Machine-learning estimates, not calculations

Fm-3m Al(111) on P-3m1 Nd2O3(0001) / ML-r²SCAN+rVV10 (remark: this method failed a lab check: work of separation) / work of separation: 1 J/m²
I4/mcm Nb5Ge3(110) on Pna21 MgSiN2(010) / ML-r²SCAN+rVV10 (remark: this method failed a lab check: work of separation) / work of separation: 2.5 J/m²
P6₃/mmc Zr(0001) grown on Pnma Sb₂S₃(100) / ML-r²SCAN+rVV10 (remark: this method failed a lab check: work of separation) / work of separation: 3.3 J/m²
I4/mcm CuAl₂(101) grown on R3̄m KHoS₂(101̄4) / ML-r²SCAN+rVV10 (remark: this method failed a lab check: work of separation) / work of separation: 0.9 J/m²
Fm-3m NbC(100) on I4/mmm SrGa4(112) / ML-r²SCAN+rVV10 / work of separation: 1.4 J/m²
Fm3̄m Ag(111) grown on Pm3̄m ScAl₃(111) / ML-r²SCAN+rVV10 / work of separation: 2.4 J/m²
I41/amd Sn(110) on Pm-3m TbHg(100) / ML-r²SCAN+rVV10 / work of separation: 2.4 J/m²
Pnma SrNbO₃(101) grown on P4/mmm MnAl(001) / ML-r²SCAN+rVV10 / work of separation: 3.1 J/m²
Fd-3m HfMo2(110) on P63/mmc Mo2GaC(0001) / ML-r²SCAN+rVV10 / work of separation: 5.1 J/m²
Fm3̄m Rh(100) grown on Pm3̄m ThRh₃(100) / ML-r²SCAN+rVV10 / work of separation: 4.7 J/m²
I4/mmm Ba₄Sb₂O(001) grown on C2/c Y₂MoO₆(100) / ML-r²SCAN+rVV10 / work of separation: 1.1 J/m²
I4/mcm CoSn₂(100) grown on Fm3̄m Pt(110) / ML-r²SCAN+rVV10 / work of separation: 3.9 J/m²
Fm3̄m TiC(100) grown on Im3̄m Nb(100) / ML-r²SCAN+rVV10 / work of separation: 3.8 J/m²
P6₃/mmc Zr(101̄1) grown on I4̄2d AgGaTe₂(101) / ML-r²SCAN+rVV10 (remark: this method failed a lab check: work of separation) / work of separation: 2.4 J/m²
Pa3̄ SrN₂O₆(100) grown on P6₃mc GaN(112̄0) / ML-r²SCAN+rVV10 / work of separation: 0.5 J/m²
Fd3̄m LaRu₂(111) grown on Ccce AuSn₄(010) / ML-r²SCAN+rVV10 / work of separation: 2.4 J/m²
Cmcm HfTe₅(010) grown on P6₃/mmc Zn(0001) / ML-r²SCAN+rVV10 / work of separation: 0.3 J/m²
I4₁/a SrMoO₄(101) grown on Pnma BeAl₂O₄(100) / ML-r²SCAN+rVV10 / work of separation: 1.3 J/m²
Fd3̄m Bi₂Ru₂O₇(111) grown on P4/mmm FeNi(100) / ML-r²SCAN+rVV10 / work of separation: 3.1 J/m²
P3̄m1 Ta₂C(011̄1) grown on I4̄2m Cu₂CdSiTe₄(103) / ML-r²SCAN+rVV10 (remark: this method failed a lab check: work of separation) / work of separation: 2 J/m²
Pnma NiSi(111) grown on I4₁/amd Sn(101) / ML-r²SCAN+rVV10 / work of separation: 2.2 J/m²
P6₃/mmc Cd(0001) grown on I4/mmm Sr₄P₂O(001) / ML-r²SCAN+rVV10 (remark: this method failed a lab check: work of separation) / work of separation: 0.9 J/m²
Pm-3m MgAg(100) on Fm-3m VN(100) / ML-r²SCAN+rVV10 / work of separation: 1.5 J/m²
Pb(111) deposited on PtSi(011) (MnP type) / ML-r²SCAN+rVV10 (remark: this method has passed no lab check, and failed one on pairs that react) / work of separation: 1.3 J/m²
P4₂/mnm CoGa₃(100) grown on Fm3̄m TaC(100) / ML-r²SCAN+rVV10 / work of separation: 1.8 J/m²
Pm3̄m Ca₃SnO(100) grown on Fm3̄m PbTe(110) / ML-r²SCAN+rVV10 / work of separation: 0.8 J/m²
P6₃/mmc Tl(0001) grown on Fm3̄m VH₂(110) / ML-r²SCAN+rVV10 / work of separation: 1.2 J/m²
P4/mmm MnPt(101) grown on R3m MoS₂(0001) / ML-r²SCAN+rVV10 (remark: this method failed a lab check: work of separation) / work of separation: 1 J/m²
Cmcm NiB(010) on I4/mcm W2B(101) / ML-r²SCAN+rVV10 / work of separation: 4.3 J/m²
Pnma FeB(210) grown on Fd3̄m ZnAl₂O₄(100) / ML-r²SCAN+rVV10 (remark: this method failed a lab check: work of separation) / work of separation: 1.8 J/m²
Pn3̄m Ag₂O(100) grown on P4₂/mnm SnO₂(110) / ML-r²SCAN+rVV10 / work of separation: 1.4 J/m²
Cmcm NiB(010) grown on R3̄m PtCoO₂(0001) / ML-r²SCAN+rVV10 / work of separation: 4.5 J/m²